{"compound": "BiF₂InO₂", "space_group": "P2/c, No. 13", "method": "ML-r2SCAN+rVV10", "me* [m0]": 0.77}
{"compound": "non-crystalline Ti–Ge–Hf–Ta–O (9.3 at.% Ti, 8.4 at.% Ge, 7.4 at.% Hf, 7.1 at.% Ta and 67.8 at.% O)", "method": "ML-r2SCAN+rVV10", "remark": "a learned potential made the glass", "dens. [g cm⁻³]": 6.09}
{"compound": "Ir6CuIn5", "space_group": "Immm", "system": "(001) surface", "method": "ML-RPBE", "RPBE adsorption energy of O [eV]": 0.94}
{"compound": "HfSi(001) [Pnma]/BiInO₃(100) [Pna2₁] interface, fit 4", "method": "ML-r2SCAN+rVV10 with HSE06 band edges", "remark": "this method failed a lab check", "barrier height ΦBn [eV]": 1.43}
{"compound": "MoN₄SrZn₂", "space_group": "Pnma, No. 62", "method": "ML-DFT (r2SCAN)", "shear modulus [GPa]": 53}
{"compound": "Pt(001) on B-ended MgB2(10−14) (aluminium diboride structure)", "method": "ML-r2SCAN+rVV10", "remark": "this method failed a lab check", "work of separation [J/m2]": 4.01}
{"compound": "P42/nmc HfO2(001) on I4/mmm K2MgH4(001)", "method": "ML-r2SCAN+rVV10", "remark": "this method failed a lab check", "work of separation [J/m2]": 0.39}
{"compound": "Sc₄Si₆Zr", "space_group": "Cmcm, No. 63", "system": "(001) surface", "method": "an ML model of the study of adsorption in HSE06+D4 (starting from r2SCAN's structures)", "CO adsorption energy (HSE06+D4) [eV]": -1.61}
{"compound": "Al₂O₃ with a crystalline Ta₃Pb overlayer, with 7 O/nm² at the interface", "method": "ML-DFT (r2SCAN)", "remark": "a learned potential made the glass; this method failed a lab check", "effective workfunction Φ_eff [eV]": 4.20}
{"compound": "Nb2Se3", "space_group": "Cmce", "system": "(010) surface", "method": "ML-RPBE", "RPBE adsorption energy of O [eV]": 0.24}
{"compound": "non-crystalline Ca–Si–B–La–O (18.3 at.% Ca, 14.7 at.% Si, 6.1 at.% B, 1.6 at.% La and 59.3 at.% O)", "method": "ML-DFT (r2SCAN)", "remark": "a learned potential made the glass", "static k value": 9.1}
{"compound": "PSe₂Te₂W", "space_group": "P-1, No. 2", "method": "ML-DFT (r2SCAN)", "shear modulus [GPa]": 11.2}